# Predictions of a model fitted to DFT for possibly hypothetical materials (not first-principles results)

Compound; Symmetry; System; Method; Remark; Trap level Et − Ev (+1/0) [eV]
TiCuSrS3; Cmcm, #63; Ti monovacancy; ML-r2SCAN with HSE06 band edges; further charges may be stable; 0.3